Surrogate-model predictions

Within estimated r²SCAN+rVV10, an Y (0001)/LiGaO2 (010) (β-NaFeO2 structure) stack (remark: this method failed a lab check: a work of adhesion's change between two substrates) is found to have an interface separation energy of 2.7 J m⁻².

P63/mmc Pt2Si3(0001) on P43212 Cu2S(102) was studied in estimated r²SCAN+rVV10 (remark: this method failed a lab check: work of separation), where its work of separation per unit area equals 1.74 J m⁻².

Within estimated r²SCAN+rVV10, monoclinic ZrO2 (110) on an orthorhombic CaCl2 (010) substrate is found to have a work of separation per unit area of 0.74 J m⁻².

cubic Mo3Ge (100) on a cubic Cs2TeBr6 (100) substrate was studied in estimated r²SCAN+rVV10 (remark: this method failed a lab check: work of separation), where its work of separation per unit area equals 0.52 J m⁻².

Within estimated r²SCAN+rVV10, Fm-3m TiN(100) on Pm-3m SrHg(100) is found to have a work of separation per unit area of 1.06 J m⁻².

Within estimated r²SCAN+rVV10, Fm-3m PbSe(110) on I-42d CdSnAs2(110) is found to have a work of separation per unit area of 0.87 J m⁻².

Within estimated r²SCAN+rVV10, tetragonal NbAs (001) on a CdI2-type PdTe2 (0001) substrate is found to have a work of separation per unit area of 2.75 J m⁻².

Within estimated r²SCAN+rVV10, I4/mmm Pt2Si(112) on Fm-3m K2O(110) (remark: this method failed a lab check: work of separation) is found to have a work of separation per unit area of 1.51 J m⁻².

a Zn (0001)/Hf-terminated SrHfO3 (101) (orthorhombic perovskite structure) stack was studied in estimated r²SCAN+rVV10 (remark: this method failed a lab check: a work of adhesion's change between two substrates), where its interface separation energy equals 0.83 J m⁻².

orthorhombic WP2 (010) on a β-Ta2N (10-10) substrate was studied in estimated r²SCAN+rVV10, where its work of separation per unit area equals 2.99 J m⁻².

Within estimated r²SCAN+rVV10, Fm-3m Pd(110) on C2/m MgV2O6(001) (remark: this method failed a lab check: work of separation) is found to have a work of separation per unit area of 1.11 J m⁻².

monoclinic Pt3Si (11-1) on a rhombohedral Zr3O (0001) substrate was studied in estimated r²SCAN+rVV10, where its work of separation per unit area equals 5.21 J m⁻².